Approximate values: calculated results with some random noise added.

The table lists the approximate DFT (r2SCAN) energy barrier for three-dimensional migration for P_{i} diffusion in bixbyite Sc2O3 (1- charge state) as 0.4 eV.
The Em in the (0 0 1) plane for vacancy-assisted diffusion of substitutional Ti on Zn sites in zinc oxide ZnO (neutral charge state), according to approximate hybrid DFT (HSE06), is about 2.06 eV.
In the approximate hybrid DFT (HSE06) description of Si_{i} diffusion in rhombohedral YOF (neutral charge state) (remark: In r2SCAN a form with the displaced host atom further from the guest, or the host further rearranged, lies up to 0.4 eV below the lowest compact form; In r2SCAN the search met a form with two or more host atoms on other elements' sites, 1.7 eV under the path's top), the Em in the (0 0 1) plane is 1.5 eV.
Note that the approximate hybrid DFT (HSE06) energy barrier for three-dimensional migration for Li migration by the interstitial mechanism in ZnSe (F-43m, zinc-blende, charge +1) is about 0.68 eV.
Applied to Cu_{i} diffusion in cadmium telluride CdTe (1+ charge state), approximate hybrid DFT (HSE06) gives the energy barrier for three-dimensional migration as 0.47 eV.
For the energy barrier for three-dimensional migration for Ga_{i} diffusion in zinc selenide ZnSe (3+ charge state), the approximate DFT (r2SCAN) value is about 1.4 eV.
